Machine-learning estimates, not calculations

formula  method  remark  interfacial work of separation [J/m^2]
zirconium monosilicide (010) with a HfRu(110) overlayer  ML-predicted r2SCAN+rVV10  -  3.52
Pmmn CuTe(001) on Fm-3m Ir2P(110)  ML-predicted r2SCAN+rVV10  -  1.31
Nb2Se3(10-1) with a niobium monoxide (110) overlayer  ML-predicted r2SCAN+rVV10  -  1.02
FeNi3(111) with a MgPd(111) overlayer  ML-predicted r2SCAN+rVV10  -  3.2
Fm-3m Pt(110) on P-43m Cu3VS4(110)  ML-predicted r2SCAN+rVV10  this method failed a lab check: work of separation  2.03
hexagonal cobalt(10-11) with a lanthanum hexaboride (111) overlayer  ML-predicted r2SCAN+rVV10  -  2.93
silver indium selenide (101) with a cobalt monosilicide (110) overlayer  ML-predicted r2SCAN+rVV10  this method failed a lab check: work of separation  1.23
tellurium(10-10) with a bismuth oxysulfide (021) overlayer  ML-predicted r2SCAN+rVV10  -  0.3
copper aluminum ditelluride (001) with a zirconium disilicide (010) overlayer  ML-predicted r2SCAN+rVV10  this method failed a lab check: work of separation  1.56
YPd3(110) with a ditungsten carbide (101) overlayer  ML-predicted r2SCAN+rVV10  -  3.87
potassium hexachloroplatinate (100) with a protactinium(110) overlayer  ML-predicted r2SCAN+rVV10  this method failed a lab check: work of separation  1.66
VRh3(100) with a ditungsten boride (001) overlayer  ML-predicted r2SCAN+rVV10  -  6.92